Rough figures, taken from calculations and perturbed at random.

At the approximate r2SCAN+rVV10 with HSE06 band edges level, the CBO (ScAuSn relative to Sb₂Se₃) for the ScAuSn (110) [F-43m]/antimony selenide (100) [Pnma] interface is -0.2 eV.
For a system consisting of the zirconia (001) [P4₂/nmc]/silicon disulfide (010) [Ibam] interface, the approximate r2SCAN+rVV10 with HSE06 band edges CBO (ZrO₂ relative to SiS₂) is about -0.48 eV.
Method: approximate r2SCAN+rVV10 with HSE06 band edges; property: CBO (Sr₃Sn₂O₇ relative to SiGe); structure: Cmcm Sr3Sn2O7(100) on F-43m SiGe(110); value: about 0.0 eV.
Approximate r2SCAN+rVV10 with HSE06 band edges predicts the CBO (PbS relative to ScTaO₄) for the lead sulfide (110) [Fm-3m]/scandium tantalate (110) [P2/c] interface to be about -1.83 eV.
This section concerns the calcium hexafluoroplatinate (01-12) [R-3]/SrBiO₃ (011) [P2₁/c] interface, whose CBO (CaPtF₆ relative to SrBiO₃) in approximate r2SCAN+rVV10 with HSE06 band edges is about 0.5 eV.
